crystal	symmetry	method	electronic polarizability αe [Å³ per formula unit]
rhombohedral Cu3TaTeS3	No. 160	ML-r2SCAN	27.2